AlNi2KO6 in P-31m, Ru substituting for Ni; ML-r2SCAN, against HSE06's band edges; ionization energy of the deepest defect level, measured from the nearer band edge 1.13 eV
MoSr3O6 in R-3, Ta substituting for Mo; ML-r2SCAN, against HSE06's band edges; ionization energy of the deepest defect level, measured from the nearer band edge 1.33 eV
HfMgAg2O4 in P2/m, N substituting for O; ML-r2SCAN, against HSE06's band edges; ionization energy of the deepest defect level, measured from the nearer band edge 0.82 eV
Ge2Se3 in C2/m, interstitial N; ML-r2SCAN+rVV10, against HSE06's band edges; ionization energy of the deepest defect level, measured from the nearer band edge 0.57 eV
o-HfO2 in Pca21, interstitial Na; ML-r2SCAN, against HSE06's band edges; ionization energy of the deepest defect level, measured from the nearer band edge 0.85 eV
Ca4GeN4 in P21/c, interstitial O; ML-r2SCAN, against HSE06's band edges; ionization energy of the deepest defect level, measured from the nearer band edge 0.91 eV
MgGeN2 in I-42d, Al substituting for Ge; ML-r2SCAN+rVV10, against HSE06's band edges; ionization energy of the deepest defect level, measured from the nearer band edge 0.77 eV
ZnCu2SiTe3S in Cm, In substituting for Te; ML-r2SCAN, against HSE06's band edges; ionization energy of the deepest defect level, measured from the nearer band edge 0.419 eV
MgSiO3 in C2/c, interstitial Ne; ML-r2SCAN, against HSE06's band edges; ionization energy of the deepest defect level, measured from the nearer band edge 1.12 eV
ZnMgSe2 in P-4m2, Li substituting for Mg; ML-r2SCAN+rVV10, against HSE06's band edges; ionization energy of the deepest defect level, measured from the nearer band edge 0.58 eV
CoSb(PO4)2 in P-1, interstitial H; ML-r2SCAN, against HSE06's band edges; ionization energy of the deepest defect level, measured from the nearer band edge 1.14 eV
BiAl2P in I-42d, Fe substituting for Al; ML-r2SCAN+rVV10, against HSE06's band edges; ionization energy of the deepest defect level, measured from the nearer band edge 0.57 eV
Al2GeTe in I-42d, Cr substituting for Al; ML-r2SCAN, against HSE06's band edges; ionization energy of the deepest defect level, measured from the nearer band edge 0.71 eV
GaS in P63/mmc, interstitial H; ML-r2SCAN+rVV10, against HSE06's band edges; ionization energy of the deepest defect level, measured from the nearer band edge 1.08 eV
As4S4 in C2/c, interstitial H; ML-r2SCAN+rVV10, against HSE06's band edges; ionization energy of the deepest defect level, measured from the nearer band edge 1.13 eV
AlIn3SeS5 in P31, Zn substituting for In; ML-r2SCAN, against HSE06's band edges; ionization energy of the deepest defect level, measured from the nearer band edge 0.91 eV
Mo2Zn3O9 in P21/m, interstitial H; ML-r2SCAN, against HSE06's band edges; ionization energy of the deepest defect level, measured from the nearer band edge 1.18 eV
MoW3Te12O48 in P-1, vacant W site; ML-r2SCAN, against HSE06's band edges; ionization energy of the deepest defect level, measured from the nearer band edge 1.48 eV
ZnCu2SiSe2S2 in C2, Mn substituting for Cu; ML-r2SCAN, against HSE06's band edges; ionization energy of the deepest defect level, measured from the nearer band edge 0.482 eV
AuHgLaCaO4 in P2/m, Sn substituting for Ca; ML-r2SCAN, against HSE06's band edges; ionization energy of the deepest defect level, measured from the nearer band edge 1.26 eV
HfSrO3 in I4/mcm, interstitial Au; ML-r2SCAN, against HSE06's band edges; ionization energy of the deepest defect level, measured from the nearer band edge 2.00 eV
GeTe in F-43m, interstitial H; ML-r2SCAN+rVV10, against HSE06's band edges; ionization energy of the deepest defect level, measured from the nearer band edge 0.222 eV
SnZnLi2SeS3 in Cm, Fe substituting for Zn; ML-r2SCAN+rVV10, against HSE06's band edges; ionization energy of the deepest defect level, measured from the nearer band edge 0.88 eV
SnPbK2Br2Cl4 in P1, S substituting for Cl; ML-r2SCAN+rVV10, against HSE06's band edges; ionization energy of the deepest defect level, measured from the nearer band edge 0.53 eV